Estimates, from a fitted model

Columns: ML-estimated band gap [electron volts]; ML-estimated thermal conductivity [W/(m K)]; ML-estimated formation enthalpy [eV per atom]
Ba2.94Pb0.06P2Se4O4: 2.46 1.17 -2.2
GaP0.1Sb0.9: 0.75 9.6 -0.24
NiP0.6O0.4S: 1.23 3.36 -0.68
Gd(AlS2)3: 2.89 1.39 -1.6
monoclinic LuH2NO5 (P21): 4.60 1.52 -1.5
Fe2GeS4 (Pnma): 1.09 2.17 -0.52
La3Zn3Ag4P3O5: 1.48 1.67 -1.7
cesium rubidium yttrium iodide Cs2RbYI6: 3.85 0.452 -1.7